Rough figures, taken from calculations and perturbed at random

| Crystal | System | Theory | Remark | ε(2-/4-) − E_v [eV] |
|---|---|---|---|---|
| m-HfO2 | Sn–Sr complex (Sn_{Hf}–Sr_{Hf}) | approximate HSE06 | some electrons of Sn_Hf–Sr_Hf(-4) may be the host's own | 4.69 |